Surrogate-model predictions:

| formula | symmetry | case | functional | remark | result |
|---|---|---|---|---|---|
| Bi0.58In0.33Zr0.09O1.545 glass | - | - | ML-r²SCAN+rVV10 | a learned potential made the glass | Young's modulus 59 GPa |
| PdIn on AlAs(110) | - | - | ML-r2SCAN | - | interface energy 0.89 J/m² |
| TeAs4SeS2 | Imm2, no. 44 | - | ML-r²SCAN+rVV10 | - | bulk modulus 20.9 GPa |
| Rb2NaCeF6 | Fm-3m, no. 225 | - | ML-r²SCAN+U | - | predicted band gap 2.09 eV |
| Na2Ca3BiO6 | C2, no. 5 | - | ML-r2SCAN | - | bulk modulus 87 GPa |
| Al0.63Ge0.37O1.685 glass | - | - | ML-HSE06 | a learned potential made the glass | predicted gap with tail states 4.85 eV |
| junction between BaSnO3 and BiSc0.25In0.75O3, (001) orientation, at the in-plane lattice constant of PrScO3 | - | - | an ML model of a dielectric-dependent hybrid + spin-orbit coupling | this method failed a lab check | electron barrier from the first layer into the second 1.55 eV |
| crystalline PtZn on amorphous HfO2 with 7 O/nm² between them | - | - | ML-r2SCAN | a learned potential made the glass | unrelaxed work of separation 3.37 J/m² |
| SrZnCl4 | I41/a | - | ML-HSE06 | - | predicted band gap 6.08 eV |
| Ca2RuNiSi2 | P-4m2, no. 115 | - | ML-r2SCAN | - | shear modulus 46.4 GPa |
| Sc5Rh4Sn | P4/mmm | (102) surface | ML-r2SCAN | - | work function 3.76 eV |
| P2Te2O9 | Cc, no. 9 | N atom occupying an O lattice site (N_O), in the growth limit that most favours this defect | ML-r²SCAN with HSE06 band edges | further charges may be stable | formation energy with Fermi level in mid gap 2.73 eV |
| LiCl (001)/Ti (0001) interface | - | - | ML-r²SCAN+rVV10 with HSE06 band edges | - | electron barrier 2.53 eV |
| SrMoO4 (101) on Ba2MgWO6 (100) | - | - | ML-r²SCAN+rVV10 | this method failed a lab check | work of separation 1.32 J/m² |
| MoPtIr6 | P4/mmm | - | ML-r2SCAN | - | shear modulus 211 GPa |
| RuB2/6H-SiC (000-1) | - | - | ML-r²SCAN with HSE06 band edges | this method failed a lab check | electron barrier 1.00 eV |
| CdCl2 (0001) covered by Pd3B (010) | - | - | ML-r²SCAN+rVV10 with HSE06 band edges | this method failed a lab check | electron barrier 0.30 eV |
| Sr3V2O8 (0001) covered by Nb2AlC (0001) | - | - | ML-r²SCAN+rVV10 with HSE06 band edges | this method failed a lab check | electron barrier 0.42 eV |
| junction between In0.3125Ga0.6875As0.75Sb0.25 and InAs0.125P0.5Sb0.375, (001) orientation, at the in-plane lattice constant of InAs | - | - | ML-HSE06 + spin-orbit coupling | this method failed a lab check | electron barrier from the first layer into the second 0.19 eV |
| FrRbPb2F6 | Amm2, no. 38 | - | ML-r2SCAN | - | hole mass 0.72 m_e |
| bilayer SiP2S6 | - | - | ML-r²SCAN+rVV10 | this method failed a lab check | work of separation 0.259 J/m² |
| Sc5Si3/Si (110), with interfacial C | - | - | ML-r2SCAN | - | interface energy 0.59 J/m² |
| NiSb on Ge(111) | - | - | ML-r²SCAN with HSE06 band edges | this method failed a lab check | electron barrier 0.64 eV |
| Cu0.41Fe0.29Ta0.08B0.22 glass | - | - | ML-r2SCAN | a learned potential made the glass; the modulus is about 15% above a fully relaxed glass's | Young's modulus 141 GPa |